Compound	Symmetry	Theory	Result
Ga4BiLi7O12	Pmn21, orthorhombic	ML-DFT (r2SCAN)	average linear thermal expansivity at T = 300 K 10.6 ppm/K
Cu3Ge5P6	I-43m	ML-r2SCAN, quasi-harmonic to first order	r²SCAN orientation-averaged coefficient of linear thermal expansion at 300 K 11.0 ppm/K
aluminum orthoborate	R-3c, rhombohedral	ML-DFT (r2SCAN)	average linear thermal expansivity at T = 300 K 5.3 ppm/K
Pt4NiCrCa4	P3m1, trigonal	ML-DFT (r2SCAN)	average linear thermal expansivity at T = 300 K 12.5 ppm/K
Rh21Ta2B6	Fm-3m, cubic	ML-r2SCAN, quasi-harmonic to first order	r²SCAN orientation-averaged coefficient of linear thermal expansion at 300 K 7.9 ppm/K
ordered InSb0.0625As0.9375	I-43m, cubic	ML-r2SCAN+rVV10, quasi-harmonic to first order	r²SCAN orientation-averaged coefficient of linear thermal expansion at 300 K 5.0 ppm/K
Al2Ga9Ca3	Immm, orthorhombic	ML-r2SCAN, quasi-harmonic to first order	r²SCAN orientation-averaged coefficient of linear thermal expansion at 300 K 18.8 ppm/K
InPd3	P63/mmc, hexagonal	ML-r2SCAN, quasi-harmonic to first order	r²SCAN orientation-averaged coefficient of linear thermal expansion at 300 K 13.0 ppm/K
hafnium monocarbide	Fm-3m, cubic	ML-r2SCAN, quasi-harmonic to first order	r²SCAN orientation-averaged coefficient of linear thermal expansion at 300 K 5.4 ppm/K
Co3Pd3C	P31m	ML-r2SCAN, quasi-harmonic to first order	r²SCAN orientation-averaged coefficient of linear thermal expansion at 300 K 12.8 ppm/K
InBa3O	R3m, rhombohedral	ML-r2SCAN+rVV10, quasi-harmonic to first order	r²SCAN orientation-averaged coefficient of linear thermal expansion at 300 K 16.3 ppm/K
MoW6Ta5	Immm, orthorhombic	ML-r2SCAN, quasi-harmonic to first order	r²SCAN orientation-averaged coefficient of linear thermal expansion at 300 K 5.2 ppm/K
Cs2As4Se2S5	P-6, hexagonal	ML-r2SCAN+rVV10, quasi-harmonic to first order	r²SCAN orientation-averaged coefficient of linear thermal expansion at 300 K 25.7 ppm/K
W2Ru21B6	Fm-3m	ML-DFT (r2SCAN)	average linear thermal expansivity at T = 300 K 7.1 ppm/K
FeIn2Al2N5	Pc, monoclinic	ML-DFT (r2SCAN)	average linear thermal expansivity at T = 300 K 3.8 ppm/K
InSBr	P21/c	ML-r2SCAN+rVV10, quasi-harmonic to first order	r²SCAN orientation-averaged coefficient of linear thermal expansion at 300 K 22.4 ppm/K
Ga2GeBiO7	P1	ML-DFT (r2SCAN)	average linear thermal expansivity at T = 300 K 6.2 ppm/K
NdSr12H22F	Fd-3m, cubic	ML-r2SCAN, quasi-harmonic to first order	r²SCAN orientation-averaged coefficient of linear thermal expansion at 300 K 17.1 ppm/K
Bi2YO6	P1, triclinic	ML-DFT (r2SCAN)	average linear thermal expansivity at T = 300 K 6.7 ppm/K
Rh5Ge7	I4mm, tetragonal	ML-r2SCAN, quasi-harmonic to first order	r²SCAN orientation-averaged coefficient of linear thermal expansion at 300 K 10.1 ppm/K
MgCoV6	Pm-3, cubic	ML-r2SCAN, quasi-harmonic to first order	r²SCAN orientation-averaged coefficient of linear thermal expansion at 300 K 8.0 ppm/K
hafnium diboride	P6/mmm, hexagonal	ML-DFT (r2SCAN)	average linear thermal expansivity at T = 300 K 5.0 ppm/K
magnesium acetylide	Pnma, orthorhombic	ML-r2SCAN, quasi-harmonic to first order	r²SCAN orientation-averaged coefficient of linear thermal expansion at 300 K 13.2 ppm/K
Zr20Si3Sb9Os2	P4/mmm	ML-DFT (r2SCAN)	average linear thermal expansivity at T = 300 K 8.7 ppm/K